Values estimated by a neural network for possibly hypothetical materials.

When CoNb2O4 (Pnnm) (temperature: 300) is calculated with ML-r2SCAN meta-GGA, the average lattice thermal conductivity κ$_L$ at 300 K without isotope scattering (Boltzmann transport equation, r2SCAN) is 15.7 W m-1 K-1.
When LiSnC2N3 (P1) (at 300 K) is calculated with ML-r2SCAN meta-GGA, the isotopically pure lattice thermal conductivity is 2.01 W m-1 K-1.